Machine-learning estimates, not calculations

Vacancy-mediated Sb diffusion on the Ta sublattice in TaN in P-6m2 (WC-type) was studied in surrogate r2SCAN meta-GGA, where its migration barrier equals 3.56 eV.

Within ML-predicted HSE06 hybrid DFT, interstitial Cl next to interstitial vanadium (V, which isn't a vacancy) in diamond cubic Si in Fd-3m is found to have a pair binding energy for Cl_i⁺ + vanadium_i⁺ → (Cl_i–vanadium_i)²⁺ (positive means attraction) of 0.53 eV.

Within estimated HSE06 hybrid DFT, Be at the Ga position neighboring I at the N position in α-GaN is found to have a pair binding energy for neutral pair from neutral constituents (positive means attraction) of 4.49 eV.

Pd migration by the interstitial mechanism in TiO2 in P42/mnm (rutile, charge 0) was studied in ML-predicted r2SCAN meta-GGA, where its migration barrier equals 0.8 eV.

Y at the Al position neighboring a Li interstitial defect in alpha-Al2O3 in R-3c was studied in ML-HSE06 hybrid DFT, where its pair binding energy for Y_Al⁰ + Li_i⁺ → (Y_Al–Li_i)⁺ (positive means attraction) equals 0.13 eV.

Within ML-estimated HSE06 hybrid DFT, Sn diffusing interstitially in ZnS in F-43m (zinc-blende, doubly positive) is found to have a migration barrier of 1.07 eV.

Ge at the Si position neighboring a H interstitial defect in 3C-SiC was studied in ML-HSE06 hybrid DFT (remark: shallow levels aren't counted), where its (+/-) thermodynamic transition level above the valence band edge equals 1.85 eV.

Within surrogate HSE06 hybrid DFT, C at the O position neighboring a K interstitial defect in hexagonal La2O3 is found to have a pair binding energy for C_O⁴⁺ + K_i⁺ → (C_O–K_i)⁵⁺ (positive means attraction) of -0.19 eV.

Within ML-estimated HSE06 hybrid DFT, Ba at the Zr position neighboring a F interstitial defect in monoclinic ZrO2 in P21/c is found to have a pair binding energy for Ba_Zr²⁻ + F_i⁻ → (Ba_Zr–F_i)³⁻ (positive means attraction) of 0.47 eV.

Within estimated HSE06 hybrid DFT, Re at the In position neighboring S at the O position in c-In2O3 (remark: shallow levels aren't counted) is found to have a (2+/+) thermodynamic transition level above the valence band edge of 2.15 eV.

Within ML-estimated HSE06 hybrid DFT, a vacancy on the Ga sublattice neighboring a Mn interstitial defect in zincblende GaAs (remark: shallow levels aren't counted) is found to have a (-/2-) thermodynamic transition level above the valence band edge of 1.07 eV.

Within estimated HSE06 hybrid DFT, Y on Hf's site next to Zn on Hf's site in HfZrO4 in Pc (an ordered alloy) is found to have a pair binding energy for Y_Hf⁻ + Zn_Hf²⁻ → (Y_Hf–Zn_Hf)³⁻ (positive means attraction) of -0.2 eV.